Output of a DFT surrogate for known or invented materials (not simulated directly).

Formula	Symmetry	System	Method	Remark	Result
LaSiBO₅	P3₁	N at the O position	ML-hybrid DFT (HSE06)	further charges may be stable	transition level above valence band (0/-1) 1.9 eV
Y₅Cu₄In	C2/c	V_Y migration, path: the easiest	ML-r2SCAN on a learned potential's paths	-	migration barrier 0.7 eV
Cu₃PtCl₈	C2/m	-	ML-hybrid DFT (HSE06)	-	predicted band gap 1.4 eV
Mg₈Be₃CdSe₈	P6̄2m	-	ML-DFT (r2SCAN)	-	bulk modulus 59 GPa
melt-quenched amorphous W–Ti–Al–O (10.9 at.% W, 10.9 at.% Ti, 9.4 at.% Al and 68.8 at.% O)	-	-	ML-r2SCAN+rVV10	a learned potential made the glass	Young's modulus 72 GPa
Tm₂Hf₂O₇	Fd3̄m	-	ML-hybrid DFT (HSE06)	-	electronic permittivity 4.0
ZrTeH₁₉C₁₄Cl₅	R3m	-	ML-hybrid DFT (HSE06)	-	electronic permittivity 3.0
melt-quenched amorphous GaGeSiTe (atomic ratio Ga:Ge:Si:Te = 16:20:45:19)	-	-	ML-r2SCAN+rVV10	a learned potential made the glass	density 4.4 g/cm³
La₃YGe₄	P4/m	-	ML-DFT (r2SCAN)	-	resistivity at 300 K 102 μΩ cm
Y5Zn2Ir4Rh5	P21/m	-	ML-DFT (r2SCAN)	-	shear modulus 52 GPa
HgGa2Te2Se2	P1	-	ML-r2SCAN and r2SCAN+rVV10	-	static dielectric constant 13
K₂Sc₂ZrTe₆	C2/m	(110) face	ML-r2SCAN+rVV10	-	ionization potential 4.5 eV
K₂(H₆TeO₆)(SO₄)	C2/c	-	ML-DFT (r2SCAN)	-	electron effective mass 0.8 m_e
La₂OS₂	P2₁/c	-	ML-DFT (r2SCAN)	-	hole mass 1.5 m_e
MgMn₃Be₃CuSb₂O₁₀	P2₁/c	-	ML-r2SCAN+U	-	bulk modulus 124 GPa
Ga₀.₃₁₂₅In₀.₆₈₇₅As/AlSb₀.₇₅As₀.₂₅ heterostructure, coherently strained to (110)-oriented AlAs₀.₃₁₂₅Sb₀.₆₈₇₅	-	-	ML-HSE06+SOC	this method failed a lab check	hole barrier from the first layer into the second -0.1 eV
fluorite-type PrH₂ (111)/α-B₆O (011̄2) interface	-	-	ML-r2SCAN+rVV10	this method failed a lab check	work of separation 2.6 J/m²
interface between GdSi and InGaAs₂ (110)	-	-	ML-DFT (r2SCAN)	-	interface energy -0.4 J/m²
BaSO₄	I4₁/amd	(001) face	ML-DFT (r2SCAN)	-	ionization potential 6.7 eV
PbCoPuO₆	P3̄1c	-	ML-r2SCAN+U	-	electron effective mass 12 m_e
K₄Bi₃VO₈	R3̄m	-	ML-hybrid DFT (HSE06)	-	predicted band gap 2.2 eV
Sn₂C	I4₁/amd	(001) face	ML-RPBE	-	adsorption energy of OH by RPBE 0.2 eV
solid solution of rhenium in copper at a temperature of 500 K	-	-	ML-DFT (r2SCAN)	-	free energy of segregation to grain boundaries -0.3 eV
Cs₂AlTi₂BO₈	Pna2₁	-	ML-DFT (r2SCAN)	-	electron effective mass 11 m_e
GaAs/In₀.₆₈₇₅Ga₀.₃₁₂₅As₀.₁₂₅P₀.₈₇₅ heterostructure, coherently strained to (001)-oriented GaAs	-	-	ML-HSE06+SOC	this method failed a lab check	hole barrier from the first layer into the second 0.3 eV
Fe₃Pd₁₅Rh₈	C222	-	ML-optB86b-vdW	-	formation energy 0.0 eV/atom
RbSnAs	P2/c	-	ML-r2SCAN+rVV10	-	hole mass 0.5 m_e
CoGaHfS₅	P1̄	(001) face	ML-r2SCAN+rVV10	-	ionization potential 6.2 eV
amorphous Mo39W45Ni16	-	-	ML-DFT (r2SCAN)	a learned potential made the glass	density 14.2 g/cm³
LiInMo₂O₈	P3̄m1	-	ML-DFT (r2SCAN)	-	shear modulus 22 GPa
Sc12Mo4N15	P-62m	-	ML-DFT (r2SCAN)	-	plasma frequency 2.2 eV
Ge(SeO₃)₂	Pa3̄	H at an interstitial site	ML-r2SCAN with HSE06 band edges	further charges may be stable	transition level above valence band (0/-1) 4.1 eV